Approximate values: calculated results with some random noise added.

In the case of Rh Σ11(113) GB + P_Rh at the loose site, the grain boundary segregation energy per defect from approximate r²SCAN (VASP, on a learned potential's structure, coarse mesh) is about -0.5 eV.
Next is a Σ3(111) molybdenum grain boundary containing an open-site vacancy, where approximate r²SCAN (VASP, on a learned potential's structure, cutoff ev: 450, mesh ang: 32, semicore: True) puts the grain boundary segregation energy per defect at -3.06 eV.
As for a Σ13(510) boundary in molybdenum with carbon occupying interstice 1 and oxygen replacing the host atom at the loose site, the grain boundary segregation energy per defect with approximate r²SCAN (VASP, on a learned potential's structure, cutoff ev: 450, mesh ang: 32, semicore: True) comes out at about -1.62 eV.
Turning to a Σ3(112) GB in Mo with O segregated to the large-volume substitutional site, the approximate r²SCAN grain boundary segregation energy per defect amounts to -1.8 eV.
The approximate r²SCAN (VASP, on a learned potential's structure, cutoff ev: 450, mesh ang: 32, semicore: True) prediction for the grain boundary segregation energy per defect of a (21-30) Ru GB with N solute in interstitial void 1 is -1.6 eV.
The grain boundary segregation energy per defect that approximate r²SCAN assigns to a Σ11(113) grain boundary in Cu with S in hole 1 is -0.26 eV.
The short answer is that the approximate r²SCAN (VASP, on a learned potential's structure, cutoff ev: 450, mesh ang: 32, semicore: True) grain boundary segregation energy per defect for a (10-11) grain boundary in Ru with C at interstitial site 3, in a 2-fold supercell is about -0.4 eV.
In the case of the O-doped Cu Σ17(410) grain boundary (spacious substitutional site), the grain boundary segregation energy per defect from approximate HSE06 (Ansatz, on a learned potential's structure, mesh ang: 32) is about -0.88 eV.
In this work, the grain boundary segregation energy per defect for the Σ11(113) Cu GB co-doped with C at the large-volume substitutional site and O at interstitial position 1 at the approximate r²SCAN (VASP, on a learned potential's structure, coarse mesh) level is about -0.74 eV.
Within the approximate r²SCAN (VASP, on a learned potential's structure, cutoff ev: 450, mesh ang: 32, semicore: True) approximation, the grain boundary segregation energy per defect for a Σ3(111) molybdenum grain boundary modeled in a 2-fold supercell with an interstitial oxygen impurity at site 1 takes the value -2.82 eV.
Approximate r²SCAN (Ansatz, relaxing) puts the grain boundary segregation energy per defect for a Σ11(113) GB in Cu with two C interstitials (sites 1 and 3) at -0.6 eV.
The approximate r²SCAN (Ansatz, on a learned potential's structure, coarse mesh) prediction for the grain boundary segregation energy per defect of a Σ27(115) copper grain boundary (second variant) with sulfur occupying interstice 3 is about -0.41 eV.
For reference, the approximate r²SCAN (VASP, on a learned potential's structure, cutoff ev: 450, mesh ang: 32, semicore: True) grain boundary segregation energy per defect for a (10-11) grain boundary in Ru with C in hole 1, in a 2-fold cell is about -0.47 eV.
